## CrNiPt<sub>2</sub> (I4/mmm)
ML-r2SCAN meta-GGA results
imaginary permittivity ε″ at 633 nm: 29.1

## Sr3Y3GaRh4 (I-43m)
ML-r2SCAN meta-GGA results
energy of the lowest-lying plasmon: 10.2 eV

## Pt<sub>2</sub>Sn<sub>3</sub>Sr (Pn-3m)
ML-r2SCAN meta-GGA results
calculated density: 9.7 g/cm³

## VRhCo<sub>3</sub> (Cmcm)
ML-r2SCAN meta-GGA results
solar absorptance of an opaque sample: 34.1 %